Predictions of a model fitted to DFT for materials that may not exist (not calculations).

## rhombohedral BaSn₂(OH)₆ (R3̄)
ML-r²SCAN results
low-frequency dielectric constant: 11.0

## β-Al₀.₇₅In₀.₂₅GaO₃/β-Al₀.₅In₀.₂₅Ga₁.₂₅O₃ heterojunction (substrate: β-Al₀.₂₅Ga₁.₇₅O₃(010))
an ML model of a dielectric-dependent hybrid + SOC results
remark: this method failed a lab check
ΔEc (β-Al₀.₅In₀.₂₅Ga₁.₂₅O₃ relative to β-Al₀.₇₅In₀.₂₅GaO₃): -0.30 eV

## monoclinic BeGaSiP₃ (P2₁), O incorporated on the P sublattice (O_P)
ML-r²SCAN+rVV10 with HSE06 band edges results
remark: further charges may be stable
(+/0) thermodynamic transition level above the valence band edge: 1.13 eV

## rhombohedral Tb₃CuSnS₇ (R3̄)
ML-r²SCAN results
remark: without LO-TO splitting
highest-frequency Γ mode without LO–TO splitting: 361 cm⁻¹

## interface between amorphous TaO₁.₈₂N₀.₄₅ and GaN
ML-r²SCAN with hybrid band edges results
remark: a learned potential made the glass; this method failed a lab check
conduction band offset (barrier for electrons): 0.81 eV

## orthorhombic Pd₄AlSi(011) (Pmc2₁)
ML-r²SCAN results
energy of hydrogen adsorption with the regularized-restored SCAN (r²SCAN) functional: -0.42 eV

## triclinic MgInGaSe₃S (P1), evaluated at temperature T = 300 K
ML-r²SCAN+rVV10 results
lattice contribution to thermal conductivity in the isotopically pure limit: 5.7 W/(m·K)

## tetragonal SnS₂ (P4₂/nmc), S vacancy (V_S), under the most favorable growth conditions for the defect
ML-r²SCAN+rVV10 with HSE06 band edges results
remark: further charges may be stable
midgap formation energy: 0.82 eV

## amorphous SiAlScOxNy (Si:Al:Sc = 44:37:19, O:N = 78:22)
ML-r²SCAN results
remark: a learned potential made the glass
formation energy E_f: -2.68 eV per atom

## trigonal P₂Te (P3̄m1)
ML-r²SCAN+rVV10 results
rigidity modulus: 27.1 GPa

## Ba₃GeO(010) with a TlInS₂(101̄0) overlayer
ML-r²SCAN+rVV10 results
remark: this method failed a lab check
work per unit area to separate the interface into two free surfaces: 1.06 J/m²

## β-Al₀.₇₅In₀.₂₅GaO₃/β-Al₁.₂₅Ga₀.₇₅O₃ heterojunction (substrate: β-Al₀.₂₅Ga₁.₇₅O₃(2̄01))
an ML model of a dielectric-dependent hybrid + SOC results
remark: this method failed a lab check
ΔEv (β-Al₀.₇₅In₀.₂₅GaO₃ relative to β-Al₁.₂₅Ga₀.₇₅O₃): 0.36 eV

## tetragonal CaAg₂Ga₂(001) (I4/mmm)
ML-r²SCAN results
surface energy σ: 0.98 J/m²

## GaAs(001) covered by Zr₅Pb₃
ML-r²SCAN with HSE06 band edges results
remark: this method failed a lab check
Schottky barrier Φn: 0.49 eV

## tetragonal CuBi (P4/mmm)
ML-r²SCAN results
formation energy: 0.22 eV per atom

## CuAlS₂(110) grown on TaON(100)
ML-r²SCAN+rVV10 with HSE06 band edges results
ΔEv (CuAlS₂ relative to TaON): 1.59 eV

## orthorhombic PtCu₂Zn(120) (Pmmn)
ML-r²SCAN results
surface energy σ: 1.51 J/m²

## Rb13PaMo8As2O36 (P4/nmm)
ML-GW (G₀W₀@r²SCAN) results
predicted bandgap: 5.29 eV

## β-Ga₂O₃(010) covered by Gd₃Si₅
ML-r²SCAN with HSE06 band edges results
remark: this method failed a lab check; 4f levels left out
Schottky barrier Φn: 0.09 eV

## Sc3Pt2AuIn3 (P-62m)
ML-r²SCAN results
rigidity modulus: 52 GPa

## tetragonal SbPd₉O₆F₁₁ (I4̄2d)
ML-r²SCAN+rVV10 results
predicted bandgap: 0.32 eV

## tetragonal Y₂Mo₂O₇ (I4₁/a)
ML-PBEsol+U results
low-frequency dielectric constant: 28.8

## monoclinic In₃AsSe₆(201̄) (Pm)
ML-r²SCAN+rVV10 results
ionisation energy: 5.56 eV

## amorphous AlSiLaOxNy (Al:Si:La = 59:29:12, O:N = 84:16)
ML-HSE06 results
remark: a learned potential made the glass
predicted band gap Eg including band-tail states: 4.52 eV

## orthorhombic SrIrIn₄ (Cmcm)
ML-r²SCAN results
rigidity modulus: 29.8 GPa

## orthorhombic Cs₂Zn₃SiP₄ (C222), Cs antisite on the Si site (Cs_Si), under the most favorable growth conditions for the defect
ML-r²SCAN with HSE06 band edges results
remark: further charges may be stable
midgap formation energy: 3.50 eV

## orthorhombic Ba₂ThO₄(121) (Pbam), from the bulk band edges
ML-HSE06 results
ionisation energy: 4.70 eV

## monoclinic Ba₂SrPd₃Se₃O₁₈ (P2₁/m)
ML-r²SCAN results
lattice contribution to the thermal conductivity at 300 K (directional average, single isotope per element, r2SCAN + BTE): 2.09 W/(m·K)

## F-43m BeSe(100) on Cmc21 Al4CO4(110)
ML-r²SCAN+rVV10 with HSE06 band edges results
ΔEv (BeSe relative to Al₄CO₄): 1.61 eV

## cubic AcK₃S₄(211) (Pm3̄n)
ML-RPBE results
ΔE_H (RPBE): -0.03 eV

## GaZn23 (Pm-3n)
ML-r²SCAN results
rigidity modulus: 37.0 GPa

## β-Al₀.₇₅In₀.₅Ga₀.₇₅O₃/β-Al₀.₇₅Ga₁.₂₅O₃ heterojunction (substrate: β-Al₀.₅Ga₁.₅O₃(001))
an ML model of a dielectric-dependent hybrid + SOC results
remark: this method failed a lab check
ΔEc (β-Al₀.₇₅Ga₁.₂₅O₃ relative to β-Al₀.₇₅In₀.₅Ga₀.₇₅O₃): 0.65 eV